Machine-learning estimates, not calculations

## V(100) on top of Rh₂O₃(100)
ML-r²SCAN+rVV10 results
remark: this method failed a lab check: work of separation
work per unit area to separate the interface into two free surfaces: 4.58 J/m^2

## TbHg(111) on top of LaRu₂(111)
ML-r²SCAN+rVV10 results
work per unit area to separate the interface into two free surfaces: 3.36 J/m^2

## LaRh(010) on top of PdCoO₂(0001)
ML-r²SCAN+rVV10 results
work per unit area to separate the interface into two free surfaces: 4.23 J/m^2

## Pm-3m HfRu(111) on P63/mmc Hf(10-10)
ML-r²SCAN+rVV10 results
work per unit area to separate the interface into two free surfaces: 5.13 J/m^2

## rock-salt NbN(100) on top of TlBiS₂(01-12)
ML-r²SCAN+rVV10 results
remark: this method failed a lab check: work of separation
work per unit area to separate the interface into two free surfaces: 0.89 J/m^2

## ZnAl₂O₄(110) on top of SrF₂(110)
ML-r²SCAN+rVV10 results
work per unit area to separate the interface into two free surfaces: 1.09 J/m^2

## LaZn₅(0001) on top of GaP(110)
ML-r²SCAN+rVV10 results
remark: this method failed a lab check: work of separation
work per unit area to separate the interface into two free surfaces: 1.56 J/m^2

## Sc₂Si₂O₇(010) on top of InN(10-10)
ML-r²SCAN+rVV10 results
work per unit area to separate the interface into two free surfaces: 1.22 J/m^2

## CoGe₂(111) on top of tetragonal YSi₂(101)
ML-r²SCAN+rVV10 results
work per unit area to separate the interface into two free surfaces: 2.23 J/m^2

## CaTi₂O₄(021) on top of SiC(110) [F-43m]
ML-r²SCAN+rVV10 results
remark: this method failed a lab check: work of separation
work per unit area to separate the interface into two free surfaces: 3.4 J/m^2

## TiSi₂(111) [Fddd] on top of YZn(110)
ML-r²SCAN+rVV10 results
work per unit area to separate the interface into two free surfaces: 2.64 J/m^2

## ZrB₁₂(111) on top of HoTl(111)
ML-r²SCAN+rVV10 results
work per unit area to separate the interface into two free surfaces: 3.69 J/m^2

## PtGe(101) on top of Ta₂Si(112)
ML-r²SCAN+rVV10 results
work per unit area to separate the interface into two free surfaces: 3.52 J/m^2

## CrN(100) on top of Al₄CO₄(010)
ML-r²SCAN+rVV10 results
work per unit area to separate the interface into two free surfaces: 1.44 J/m^2

## β-Co(110) on top of CdCl₂(0001)
ML-r²SCAN+rVV10 results
remark: this method failed a lab check: work of separation
work per unit area to separate the interface into two free surfaces: 0.46 J/m^2

## C2/c Pd5B2(100) on Fddd TiSi2(001)
ML-r²SCAN+rVV10 results
work per unit area to separate the interface into two free surfaces: 3.37 J/m^2